Properties predicted by machine learning for materials that may not exist (not calculations).

Calculations on Ta2CuNiGe2O11 (C2/c) with ML-r2SCAN+U (remark: without LO-TO splitting) yield a highest zone-center phonon frequency of 883 cm⁻¹.
With ML-r2SCAN with hybrid band edges, we obtain for amorphous Al0.9Lu0.1O1.5 deposited on GaN (remark: a learned potential made the glass; this method failed a lab check) an electron barrier of 2.4 eV.
Calculations on the C15 ScNi2 (110) surface with ML-r2SCAN+rVV10 yield a surface energy of 2.3 J/m².
With ML-r2SCAN+rVV10, we obtain for I-42d SiO2(110) on I-42m Ag2BaGeS4(001) (remark: this method failed a lab check) a work of separation of 1.2 J/m².
Calculations on In vacancy in Li3Y2InF12 (P2/c) with ML-DD-RSH-CAM (remark: further charges may be stable) yield a transition level above valence band (0/-1) of 4.6 eV.
Calculations on Ba vacancy in Ba2GeSe4 (Ama2) (in the growth that favours it most) with ML-r2SCAN+rVV10 with HSE06 band edges (remark: further charges may be stable) yield a formation energy with Fermi level in mid gap of 0.9 eV.
Calculations on Ga10Co12CuPd (P4/m) with ML-r²SCAN yield an estimated band gap of 0.0 eV.
With ML-r2SCAN and r2SCAN+rVV10, we obtain for Bi2ZrO5 (P42/n) a static dielectric constant of 32.
With ML-r2SCAN+rVV10, we obtain for a film of Sc3InN(100) [Pm-3m] on Rb2TeCl6(100) [Fm-3m] (remark: this method failed a lab check) a work of separation of 0.9 J/m².
Calculations on C8H24Br2N4 (P21/c) with ML-r2SCAN+rVV10 yield a formation energy of -0.3 eV per atom.
Calculations on Sr2Pd3AuGe4 (Fmm2) with ML-r²SCAN yield an estimated band gap of 0.0 eV.
With ML-r²SCAN, we obtain for the (31-1) surface of Al5CuSe4 (C2/m) a surface energy of 0.4 J/m².
With ML-r2SCAN with HSE06 band edges, we obtain for N vacancy in Sr5W2N7 (P-1) (remark: further charges may be stable) a transition level above valence band (+1/0) of 1.6 eV.
Calculations on a Ga atom occupying a Si lattice site in Ca3SiO5 (P4/ncc) (at the allowed chemical potentials that minimize its formation energy) with ML-r2SCAN with HSE06 band edges (remark: further charges may be stable) yield a formation energy with Fermi level in mid gap of -0.7 eV.
With ML-HSE06 with spin–orbit coupling, we obtain for the In0.8125Al0.125Ga0.0625As/In0.1875Al0.8125As0.75Sb0.25 heterojunction, pseudomorphic on GaAs(001) (remark: this method failed a lab check) a hole barrier from the first layer into the second of 0.1 eV.
Calculations on Sr2Ag2SbP (P-6m2) (evaluated at temperature T = 300 K) with ML-r2SCAN+rVV10 yield an isotopically pure lattice thermal conductivity of 1.7 W/(m K).
Calculations on NaSbO3 (Pm-3m) with ML-r²SCAN yield an electronic permittivity by r2SCAN of 3.9.
With ML-r²SCAN, we obtain for the Bi2O3 (10-17) surface (R-3c) a surface energy of 0.2 J/m².
With ML-r2SCAN+U, we obtain for Cr3Ta8O24 (P2/m) a plasma frequency of 1.0 eV.
With ML-HSE06, we obtain for the (01-15) surface of HoFeO2 (R-3m) (from the bulk band edges) (remark: 4f levels left out) an ionization potential of 4.1 eV.
Calculations on CaLaAlO4 (P212121) with ML-r²SCAN yield a mean electron effective mass of 2.5 electron masses.
Calculations on Y2Si2O7(111) (thortveitite type) covered by Mo(110) with ML-r2SCAN+rVV10 with HSE06 band edges yield an electron barrier of 2.0 eV.
With ML-r2SCAN with HSE06 band edges, we obtain for C on P's site in CdZnP4 (Cc) (remark: further charges may be stable) a transition level above valence band (+1/0) of 0.3 eV.
Calculations on C10H9N3OS (Cc) with ML-r2SCAN+rVV10 yield a mean lattice thermal conductivity with one isotope of each element at 300 K by the Boltzmann equation in r2SCAN of 1.4 W/(m K).
With ML-r2SCAN+rVV10, we obtain for Ba2Ca2Sn3 (I-43m) an estimated band gap of 0.2 eV.
Calculations on CeSrCuGeSe4 (I-4) with ML-r2SCAN+rVV10 yield a bulk modulus of 52 GPa.
Calculations on Ba4As2O(001) [I4/mmm] grown on Si(110) [Fd-3m], fit 4 with ML-r2SCAN+rVV10 with HSE06 band edges yield a valence offset (film less substrate) of -0.2 eV.
With ML-r2SCAN+rVV10, we obtain for Pd2Si(10−11) (Fe2P type) covered by Ni(001) (remark: this method failed a lab check) a work of separation of 3.4 J/m².
With ML-HSE06 with spin–orbit coupling, we obtain for the CdS/In0.8125Ga0.1875As0.3125P0.6875 heterojunction, pseudomorphic on InP(001) (remark: this method failed a lab check) a hole barrier from the first layer into the second of -1.1 eV.
Calculations on the Tl_In + In_Tl antisite pair in Co2InTlS4 (I-4) (charge: 0) with ML-r²SCAN yield an energy to exchange two nearby atoms of 1.1 eV.
Calculations on the Ga_Pd + Pd_Ga antisite pair in Sr3La6Mg3Ga4Pd2 (F-43m) (charge: 0) with ML-r²SCAN yield an energy to exchange two nearby atoms of 0.4 eV.
With ML-r2SCAN+rVV10 with HSE06 band edges, we obtain for monolayer WSi2N4 on a TaN(110) electrode (remark: this method failed a lab check) an electron barrier of 0.5 eV.